{"formula": "BaCaGe", "sg": "P63/mmc", "case": "(10-10) surface", "xc": "ML-PBEsol", "work function Φ [eV]": 2.0}
{"formula": "Pt(111) on NaCl(001) (rock salt structure)", "xc": "ML-r²SCAN+rVV10 with HSE06 band edges", "n-type Schottky barrier [eV]": 3.8}
{"formula": "PtSn2/Ge(111)", "xc": "ML-r2SCAN", "interface energy [J m⁻²]": 0.6}
{"formula": "crystalline TlWC2–a-ZrO2 interface", "xc": "ML-r2SCAN", "remark": "a learned potential made the glass", "work of separation with slabs frozen at the interface geometry [J m⁻²]": 1.0}